formula; theory; remark; result
LiF(100) deposited on CdTe(110); ML-r2SCAN+rVV10 with HSE06 band edges; -; valence band offset (LiF relative to CdTe) -4.24 eV
Cu₂HgSiTe₄(110) deposited on cubic CdS(110); ML-r2SCAN+rVV10 with HSE06 band edges; -; valence band offset (Cu₂HgSiTe₄ relative to CdS) 1.45 eV
P42/mnm FeF2(001) on Pm-3m BaSnO3(110), fit 4; ML-r2SCAN+rVV10 with HSE06 band edges; -; valence band offset (FeF₂ relative to BaSnO₃) 1.48 eV
rhombohedral LaAlO₃(101̄4) deposited on monoclinic BiVO₄(111̄); ML-r2SCAN+rVV10 with HSE06 band edges; -; valence band offset (LaAlO₃ relative to BiVO₄) -0.12 eV
P-3m1 CaI2(0001) on I-42m Cu2HgSiTe4(110); ML-r2SCAN+rVV10 with HSE06 band edges; -; valence band offset (CaI₂ relative to Cu₂HgSiTe₄) -1.91 eV
KBr(100) deposited on SiC(100) (F4̄3m); ML-r2SCAN+rVV10 with HSE06 band edges; -; valence band offset (KBr relative to SiC) -2.60 eV
SrSiO₃(101̄) deposited on CaMoO₄(112); ML-r2SCAN+rVV10 with HSE06 band edges; -; valence band offset (SrSiO₃ relative to CaMoO₄) -0.02 eV
R-3c AlF3(0001) on I4122 CdAs2(100); ML-r2SCAN+rVV10 with HSE06 band edges; -; valence band offset (AlF₃ relative to CdAs₂) -6.77 eV
GaP(110) deposited on Ba₂In₂O₅(100); ML-r2SCAN+rVV10 with HSE06 band edges; -; valence band offset (GaP relative to Ba₂In₂O₅) 0.53 eV
Pnnm PtO2(010) on Fd-3m C(110); ML-r2SCAN+rVV10 with HSE06 band edges; -; valence band offset (PtO₂ relative to C) 0.49 eV
Pnma SrSnO3(010) on Fddd Ag2SO4(001); ML-r2SCAN+rVV10 with HSE06 band edges; -; valence band offset (SrSnO₃ relative to Ag₂SO₄) -0.57 eV
CaO(100) deposited on ZnSe(100); ML-r2SCAN+rVV10 with HSE06 band edges; -; valence band offset (CaO relative to ZnSe) -1.49 eV
KF(100) deposited on hexagonal CuI(0001)A; ML-r2SCAN+rVV10 with HSE06 band edges; -; valence band offset (KF relative to CuI) -3.58 eV
YNiSb(110) deposited on ZnWO₄(110), lattice match 4; ML-r2SCAN+rVV10 with HSE06 band edges; -; valence band offset (YNiSb relative to ZnWO₄) 3.84 eV
NaMgF₃(010) deposited on CsF(110); ML-r2SCAN+rVV10 with HSE06 band edges; -; valence band offset (NaMgF₃ relative to CsF) -1.11 eV
Cs₂PtC₂(101̄0) deposited on MgF₂(100); ML-r2SCAN+rVV10 with HSE06 band edges; -; valence band offset (Cs₂PtC₂ relative to MgF₂) 7.04 eV
Pa-3 RuSe2(100) on P42/mnm TiO2(100); ML-r2SCAN+rVV10 with HSE06 band edges; -; valence band offset (RuSe₂ relative to TiO₂) 1.86 eV
hexagonal Si₃N₄(101̄0) deposited on KLuS₂(0001); ML-r2SCAN+rVV10 with HSE06 band edges; -; valence band offset (Si₃N₄ relative to KLuS₂) -2.58 eV
P-3m1 SrMg2As2(10-11) on P3221 SiO2(10-10); ML-r2SCAN+rVV10 with HSE06 band edges; -; valence band offset (SrMg₂As₂ relative to SiO₂) 4.02 eV
NdOBr(001) deposited on Bi₂TeO₅(100); ML-r2SCAN+rVV10 with HSE06 band edges; 4f levels left out; valence band offset (NdOBr relative to Bi₂TeO₅) -1.53 eV
Ge(110) deposited on Na₂O(110); ML-r2SCAN+rVV10 with HSE06 band edges; -; valence band offset (Ge relative to Na₂O) 3.54 eV
ZnSe(100) deposited on Sc₂Te₃(001); ML-r2SCAN+rVV10 with HSE06 band edges; -; valence band offset (ZnSe relative to Sc₂Te₃) -1.06 eV
ThOTe(001) deposited on cubic ZrO₂(111); ML-r2SCAN+rVV10 with HSE06 band edges; -; valence band offset (ThOTe relative to ZrO₂) 2.24 eV
GaSb(110) deposited on Zn₃Mo₂O₉(001); ML-r2SCAN+rVV10 with HSE06 band edges; -; valence band offset (GaSb relative to Zn₃Mo₂O₉) 3.02 eV